Learned estimates of DFT results for known or invented materials (not first-principles results)

Ga₂Te₂S(011) (Imm2, #44) by ML-r²SCAN -> *COOH adsorption energy ΔE from r2SCAN -0.2 eV
stack with a mixed oxide of ytterbium (75%) and tantalum (25%) between amorphous SiO₂ and amorphous HfO₂ by ML-r²SCAN (remark: a learned potential made the glass; this method failed a lab check; the HfO2 is largely crystalline) -> gate threshold voltage shift -0.17 V
Mn (I4̄3m, #217), dilute solid solution of molybdenum by ML-r²SCAN -> solution energy relative to the elemental solute 0.0 eV
Be₂KP₃O₁₀ (C2/c, #15) by ML-GW (G₀W₀@HSE06) -> estimated energy gap 10.2 eV
amorphous SiO₂/HfO₂ gate stack with 3.6×10¹⁴ cations/cm² in its 50% Ge–50% Rb oxide dipole layer by ML-r²SCAN (remark: a learned potential made the glass; this method failed a lab check; the HfO2 is largely crystalline) -> gate threshold voltage shift -1.09 V
Mn₅Si₄ (manganese silicide) (Pnma, #62), (101)-oriented surface by ML-r²SCAN -> work function φ 4.5 eV
Ti₃CS₃ (P6₃/mmc, #194) by ML-r²SCAN -> estimated energy gap 0.0 eV
glassy As–Se–S (11 at.% As, 25 at.% Se and 64 at.% S) by ML-r2SCAN with HSE06's shift (remark: a learned potential made the glass; this method failed a lab check) -> estimated Eg (Tauc) 2.0 eV
Pd₂AlBi₅ intermetallic (Immm, #71) by ML-r²SCAN -> K0 52 GPa
Ag₃Bi₈H₃Pt₆ (C2/m, #12) by ML-r²SCAN -> modulus of elasticity in shear 21 GPa
B(OH)2Ag·2H2O (C2/c) by ML-HSE -> estimated energy gap 4.3 eV
BaNa₂F₄ (barium sodium fluoride) (P1̄, #2) by ML-r²SCAN -> heat of formation -3.4 eV atom⁻¹
MgNb₆O₁₆ (magnesium niobium oxide) (Pm, #6), (001)-oriented surface by ML-r²SCAN -> surface energy γ 0.9 J/m^2
Sr₂HfS₄ (strontium hafnium sulfide) (P2₁/m, #11), (001)-oriented surface, from the bulk band edges by ML-r2SCAN+rVV10 -> ionization potential 4.7 eV
SrOs₂Be₂ intermetallic (I4/mmm, #139) by ML-r²SCAN -> bare plasma frequency ωpl 3.8 eV
RbTl₂LaS₃ (rubidium thallium lanthanum sulfide) (P6₃mc, #186) by ML-evGW0 -> estimated energy gap 3.1 eV